Estimated by a model fitted to DFT

ML-estimated r2SCAN+rVV10 run on FeSn(10-10) [P6/mmm] on a K2Se(111) [Fm-3m] substrate (remark: this method failed a lab check: work of separation) finished: W_sep = 0.58 J m-2
ML-estimated r2SCAN+rVV10 run on P63/mmc Er(0001) on Amm2 BaTiO3(100) (remark: this method failed a lab check: work of separation) finished: W_sep = 3.02 J m-2
ML-estimated r2SCAN+rVV10 run on ScGe(001) [Cmcm] on a Cr2O3(01-12) [R-3c] substrate (remark: this method failed a lab check: work of separation) finished: W_sep = 2.39 J m-2
ML-estimated r2SCAN+rVV10 run on Be(0001) in contact with Ti-terminated PbTiO3(100) (remark: this method failed a lab check: a work of adhesion's change between two substrates) finished: W_sep = 1.18 J m-2
ML-estimated r2SCAN+rVV10 run on B13C2(0001) [R-3m] on a Na(111) [Im-3m] substrate finished: W_sep = 1.94 J m-2
ML-estimated r2SCAN+rVV10 run on 6H SiC(0001)A on a HfS2(0001) [P-3m1] substrate finished: W_sep = 0.68 J m-2
ML-estimated r2SCAN+rVV10 run on Mo3Te4(10-11) [R-3] on a Pt3Si(110) [C2/m] substrate finished: W_sep = 1.44 J m-2
ML-estimated r2SCAN+rVV10 run on TmOI(001) [P4/nmm] on a ZnS(100) [F-43m] substrate finished: W_sep = 0.34 J m-2